Approximate values: calculated results with some random noise added.

The work of separation W_sep without relaxation that approximate DFT-r2SCAN assigns to a film of Mo₃Ag on SiO₂ (remark: a learned potential made the glass) is 1.0 J/m².
The approximate DFT-r2SCAN work of separation W_sep without relaxation for crystalline Ni3Pt on amorphous ZrO2 (remark: a learned potential made the glass) is about 1.93 J/m².
The approximate r2SCAN+rVV10 with HSE06 band edges prediction for the band offset CBM(SnS) − CBM(MoSeS) of a SnS/MoSeS heterobilayer is 1.26 eV.
Next is a film of Ti₅Si₃ on InAlP₂(001) (remark: this method failed a lab check: a barrier's change between two contacts on one III–V crystal; this method failed a lab check: a barrier's change between two nitrides or other such compounds on Si or Ge), where approximate r2SCAN with HSE06 band edges puts the electron barrier height at 1.28 eV.
In the case of the vacancy-Y pair (VAl–YAl) in alpha-alumina (R3̄c, #167) (remark: Y_Al–v_Al can rearrange into a lower defect), the ε(1−/0) − Ev from approximate DFT-HSE06 is 1.5 eV.
The approximate DFT-r2SCAN result for the free energy change per solute atom on segregation from the bulk to grain boundaries of As in the Ti matrix (T = 900 K) is -0.48 eV.
Within approximate DFT-r2SCAN, the segregation energy per defect for the Ru (112̄3) grain boundary with S at interstitial site 2 comes to about -2.3 eV.
